Within ML-DFT (r2SCAN), CaCuRuSi2 [#119] is found to have a longitudinal sound velocity of 6.17 km/s.
K2Cd3Sn2S8 [P-1] was studied in ML-r2SCAN+rVV10 shifted to the HSE06 gap, where its α_dir(589 nm) equals 0.0 per μm.
Pd7Si2Sr3 [#8] was studied in ML-DFT (r2SCAN), where its absorption cross section per particle volume (C_abs/V) for a small sphere immersed in water, 400 to 700 nm equals 21.6 μm²/μm³.
F6H9N3O2Se3Sn2 [#17] was studied in ML-r2SCAN+U+rVV10 shifted to the HSE06 gap, where its Abbe number equals 28.4.
Within ML-DFT (r2SCAN), CdCo4Os6P4Pd [#187] is found to have an electronic DOS g(E_F) of 0.571 per eV per atom.
Within ML-DFT (r2SCAN), CPdRhZn [#216] is found to have a bulk/shear modulus ratio of 4.68.
Nb3ZnN [Cmcm] was studied in ML-DFT (r2SCAN), where its phonon free energy at 298 K equals 9 meV/atom.
Within ML-hybrid DFT (HSE06), the (100) surface plane of AgAuPdSe4Si [#45] (from the bulk band edges) is found to have an E_vac − E_CBM of 4.75 eV.
Within ML-DFT (r2SCAN), Al3Hf3RuZr2 [#189] is found to have a reflectivity at 450 nm of 49.8 %.
W(110) on WO2(100) (tugarinovite structure) was studied in ML-r2SCAN+rVV10, where its equilibrium interfacial distance d_0 equals 1.75 angstrom.
MnTi5Si2 [Immm] was studied in ML-DFT (r2SCAN), where its logarithmic derivative of the magnetic moment with respect to volume equals 4.81.
Within ML-r2SCAN+U, MnO5Se [#62] is found to have a ΔE to next VB (same spin) of 0.004 eV.